Estimates for ideal, clean interfaces

NbN (10-11) [P-6m2]/YB6 (111) [Pm-3m] stack
functional: surrogate r2SCAN+rVV10
ideal work of separation: 2.78 J/m2

Cs2PbCl6 (110) [Fm-3m]/Ca2Si (011) [Pnma] stack
functional: surrogate r2SCAN+rVV10
ideal work of separation: 2.04 J/m2